Rough figures, taken from calculations and perturbed at random

We ran approximate HSE06 hybrid DFT on the Sc-vacancy pair (Sc<sub>Ga</sub>–V<sub>N</sub>) in α-GaN and found that its (1+/2+) level relative to the valence band maximum is 0.7 eV.
When Al on Hf's site next to Al on Zr's site in HfZrO4 (Pc) (an ordered alloy) is calculated with approximate HSE06 hybrid DFT, the E<sub>bind</sub> ((Al<sub>Hf</sub>-Al<sub>Zr</sub>)[2-] formed from Al<sub>Hf</sub>[1-] + Al<sub>Zr</sub>[1-], positive means attraction) is 0.28 eV.
We ran approximate HSE06 hybrid DFT on the Ta-H pair (Ta<sub>Hf</sub>–H<sub>i</sub>) in polar orthorhombic HfO<sub>2</sub> (#29) (remark: some electrons of Ta_Hf–H_i(-6) may be the host's own; Ta_Hf–H_i(-6) may not be converged; some electrons of Ta_Hf(-5) may be the host's own; Ta_Hf(-5) may not be converged) and found that its E<sub>bind</sub> ((Ta<sub>Hf</sub>-H<sub>i</sub>)[6-] formed from Ta<sub>Hf</sub>[5-] + H<sub>i</sub>[1-], positive means attraction) is 0.25 eV.
When Hf on Al's site next to Si on Al's site in theta-Al2O3 (C2/m) is calculated with approximate HSE06 hybrid DFT, the (0/2+) level relative to the valence band maximum is 5.29 eV.
We ran approximate HSE06 hybrid DFT on N on O's site next to Ti on Mg's site in MgO (Fm-3m) and found that its (1+/2+) level relative to the valence band maximum is 0.61 eV.
We ran approximate HSE06 hybrid DFT on the P-C pair (P<sub>C</sub>–C<sub>i</sub>) in 4H-SiC (#186) and found that its E<sub>bind</sub> ((P<sub>C</sub>-C<sub>i</sub>)[2+] formed from P<sub>C</sub>[1+] + C<sub>i</sub>[1+], positive means attraction) is -0.24 eV.